Within ML-GW (G₀W₀@HSE06), Cd4 Cl1 H8 Mn1 O16 Rb2 (space group P-1) is found to have a predicted E_gap of 3.6 eV.
As1 Ba1 Be1 H1 (space group P4/nmm) was studied in ML-DD-r²SCANH with spin-orbit coupling, where its predicted E_gap equals 1.5 eV.
Within ML-HSE06, Cs1 Nb1 S4 (space group P21) is found to have a predicted E_gap of 1.9 eV.
Li2CuO3 (space group C2/m) was studied in ML-HSE06, where its predicted E_gap equals 1.2 eV.
Within ML-HSE06, Al2 O10 Ra1 Sb2 Sr1 (space group C2/c) is found to have a predicted E_gap of 4.5 eV.
B2 O4 Ra1 (space group Pnnm) was studied in ML-HSE06, where its predicted E_gap equals 6.2 eV.
Ba3 H2 O6 Si2 (space group Pmn21) was studied in ML-GW (G₀W₀@r²SCAN), where its predicted E_gap equals 7.3 eV.
Within ML-HSE06, Sr7Sc2O10 (space group C2/m) is found to have a predicted E_gap of 4.7 eV.
La3LuZn4O10 (space group Pca21) was studied in ML-HSE06, where its predicted E_gap equals 3.2 eV.
Within ML-GW (G₀W₀@r²SCAN), Ca1 Ho2 S4 (space group Fd-3m) (remark: 4f levels left out) is found to have a predicted E_gap of 4.1 eV.
La2 O9 Ti3 (space group C2/m) was studied in ML-HSE06, where its predicted E_gap equals 3.5 eV.
Within ML-HSE06, Ba9 Hg2 Te9 (space group P4/mmm) is found to have a predicted E_gap of 1.2 eV.
Ag8 Cd1 Hg3 Si4 Te16 (space group P-1) was studied in ML-HSE06 with spin-orbit coupling, where its predicted E_gap equals 1.0 eV.
Within ML-HSEsol, Ce2 Hg8 Mg23 Te31 (space group Pm) is found to have a predicted E_gap of 1.4 eV.
FrCs7In8Pb8Br48 (space group P21) was studied in ML-HSE06, where its predicted E_gap equals 3.1 eV.
CeHf3Zr4O16 (space group I-4m2) was studied in ML-HSE06, where its predicted E_gap equals 3.8 eV.